According to ML-r²SCAN+rVV10, the Pb (111)–ML SnSe2 interface has an unrelaxed work of adhesion of 0.63 J/m². According to ML-r²SCAN+rVV10, the Ag (100)–ML arsenene interface has an unrelaxed work of adhesion of 0.82 J/m². At the ML-r²SCAN+rVV10 level, monolayer Bi2Se3 on Ru(10-10) shows an unrelaxed work of adhesion of 4.36 J/m². According to ML-r²SCAN+rVV10, the TaS2–ML MoS2 interface has an unrelaxed work of adhesion of 0.32 J/m². According to ML-r²SCAN+rVV10, the Ru (11-20)–ML GaTe interface has an unrelaxed work of adhesion of 2.28 J/m². At the ML-r²SCAN+rVV10 level, monolayer h-BN on TaC(100) shows an unrelaxed work of adhesion of 0.42 J/m². At the ML-r²SCAN+rVV10 level, the Mg (0001)–ML PtS2 interface shows an unrelaxed work of adhesion of 2.00 J/m². According to ML-r²SCAN+rVV10, monolayer PtS2 on Ag(100) has an unrelaxed work of adhesion of 0.91 J/m². At the ML-r²SCAN+rVV10 level, the NbS2–ML BiOCl interface shows an unrelaxed work of adhesion of 0.22 J/m². At the ML-r²SCAN+rVV10 level, the Co (10-10)–ML ZrS3 interface shows an unrelaxed work of adhesion of 3.31 J/m². At the ML-r²SCAN+rVV10 level, the Zn (10-10)–ML antimonene interface shows an unrelaxed work of adhesion of 0.43 J/m². According to ML-r²SCAN+rVV10, the Sn (101)–ML GaSe interface has an unrelaxed work of adhesion of 0.28 J/m².